{"compound": "amorphous 46.1BaO·41.6PbO·12.4In₂O₃", "method": "ML-DFT (r2SCAN)", "remark": "a learned potential made the glass", "DC dielectric constant": 15.0}
{"compound": "ordered AgBSe₁.₅S₀.₅", "space_group": "C2", "method": "ML-DFT (r2SCAN)", "K0 [GPa]": 81}
{"compound": "Mg₃Hf/a-Al₂O₃", "method": "ML-DFT (r2SCAN)", "remark": "a learned potential made the glass; this method failed a lab check", "effective workfunction Φ_eff [eV]": 3.38}
{"compound": "AlAs₀.₅P₀.₅/Al₀.₉₃₇₅Ga₀.₀₆₂₅As heterostructure (substrate: GaAs(001))", "method": "ML-HSE06+SOC", "remark": "this method failed a lab check", "valence band offset ΔEv (positive if lower in Al₀.₉₃₇₅Ga₀.₀₆₂₅As) [eV]": -0.21}
{"compound": "Sc₃ZrNi₂", "space_group": "Pmc2₁", "method": "ML-DFT (r2SCAN)", "plasma energy ħω_p [eV]": 2.14}
{"compound": "Cu₂ZnCs₂Se₅", "space_group": "Cm", "method": "ML-DFT (r2SCAN)", "high-frequency dielectric constant": 7.47}
{"compound": "K₂YP₅O₁₅", "space_group": "Cmmm", "method": "ML-DFT (r2SCAN)", "E_f [eV/atom]": -2.61}
{"compound": "PtTi/a-Al₂O₃", "method": "ML-DFT (r2SCAN)", "remark": "a learned potential made the glass; this method failed a lab check", "effective workfunction Φ_eff [eV]": 4.01}
{"compound": "Mg₃Zn₃GaC₃N₉", "space_group": "Pnma", "method": "ML-DFT (r2SCAN)", "predicted band-gap energy [eV]": 2.82}
{"compound": "zirconium dodecaboride (110) [Fm3̄m] contact on magnesium ditelluride (110) [Pa3̄]", "method": "ML-r2SCAN+rVV10 with HSE06 band edges", "remark": "this method failed a lab check", "barrier height ΦBn [eV]": 0.87}
{"compound": "Ga₂O₃ (gallium oxide)", "space_group": "C2/m", "system": "Ga-site Mg", "method": "ML-hybrid DFT (HSE06)", "remark": "further charges may be stable", "acceptor ionization energy (1−/0) [eV]": 0.79}
{"compound": "calcium titanate (010) [Pnma]/Sm₂O₂Se(011̄1) [P3̄m1] junction", "method": "ML-r2SCAN+rVV10", "remark": "this method failed a lab check", "W_sep [J m-2]": 1.60}
{"compound": "1L-PdS₂ on a zirconium silicon telluride electrode", "method": "ML-r2SCAN+rVV10 with HSE06 band edges", "remark": "this method failed a lab check", "barrier height ΦBn [eV]": 0.93}
{"compound": "a-Hf₀.₇Ta₀.₃O₂.₁₅ deposited on InGaAs₂", "method": "ML-r2SCAN with hybrid band edges", "remark": "a learned potential made the glass; this method failed a lab check", "ΔEc (barrier for electrons) [eV]": 2.56}
{"compound": "Na₂TiSe₃", "space_group": "C2/m", "system": "Na vacancy, growth conditions most conducive to defect formation", "method": "ML-r2SCAN+rVV10 with HSE06 band edges", "remark": "further charges may be stable", "defect formation energy at mid-gap [eV]": 0.21}
{"compound": "Ba₂MgH₆", "space_group": "Fm3̄m", "method": "ML-DFT (r2SCAN)", "modulus of rigidity (G) [GPa]": 25.4}
{"compound": "Rb₂Zr(ClO₃)₆", "space_group": "R3̄", "method": "ML-DFT (r2SCAN)", "K0 [GPa]": 14.7}
{"compound": "nickel(111) on top of rock salt-structured magnesium oxide (110)", "method": "ML-r2SCAN+rVV10 with HSE06 band edges", "barrier height ΦBn [eV]": 3.17}
{"compound": "amorphous S90V10 oxide", "method": "an ML model of a learned potential", "mass density (ρ) [g/cm3]": 3.03}
{"compound": "amorphous 70.7TiO₂·20.7SiO₂·8.7B₂O₃", "method": "ML-DFT (r2SCAN)", "remark": "a learned potential made the glass", "DC dielectric constant": 15.2}
{"compound": "Ru₂P₃(100)", "space_group": "C2/m", "method": "ML-DFT (r2SCAN)", "electron work function [eV]": 5.09}
{"compound": "Th₃SbAs₃", "space_group": "P2₁3", "system": "As interstitial, growth conditions most conducive to defect formation", "method": "ML-r2SCAN+rVV10 with HSE06 band edges", "remark": "further charges may be stable", "defect formation energy at mid-gap [eV]": 2.36}
{"compound": "Sn (tin)", "space_group": "R3̄m", "system": "dilute Sb impurity", "method": "ML-r2SCAN+rVV10", "dissolution energy from the elemental solute [eV]": 0.21}
{"compound": "Hg₅Cd₃₁S₂₈Se₈", "space_group": "P4̄m2", "method": "ML-r2SCAN+rVV10", "K0 [GPa]": 59}
{"compound": "tungsten carbide (101̄0) [P6̄m2] contact on KLaTe₂(011̄2) [R3̄m], coincidence cell 2", "method": "ML-r2SCAN+rVV10 with HSE06 band edges", "remark": "this method failed a lab check", "barrier height ΦBn [eV]": 0.96}
{"compound": "Pnnm CuSe2(010) on Pm-3m SrZrO3(110)", "method": "ML-r2SCAN+rVV10", "remark": "this method failed a lab check", "W_sep [J m-2]": 0.64}
{"compound": "CeCoB₄(111)", "space_group": "P4/mmm", "method": "ML-DFT (r2SCAN)", "electron work function [eV]": 3.58}
{"compound": "Lu₂Ta₃I₉Br₁₂", "space_group": "P2₁", "system": "300 K", "method": "ML-DFT (r2SCAN)", "κ_lat without phonon-isotope scattering [W/(m·K)]": 0.264}
{"compound": "In₂CoO₅", "space_group": "Pna2₁", "method": "ML-r2SCAN+U", "K0 [GPa]": 179}
{"compound": "crystalline Hf₃AlC₄/a-HfSiO₄", "method": "ML-DFT (r2SCAN)", "remark": "a learned potential made the glass; this method failed a lab check", "effective workfunction Φ_eff [eV]": 3.98}
{"compound": "Na₃Ba₃AlAs₄", "space_group": "P4̄2₁m", "method": "ML-DFT (r2SCAN)", "high-frequency dielectric constant": 7.59}
{"compound": "Mn₂TeO₄", "space_group": "P1̄", "system": "O interstitial", "method": "ML-r2SCAN with HSE06 band edges", "remark": "further charges may be stable", "acceptor ionization energy (1−/0) [eV]": 1.11}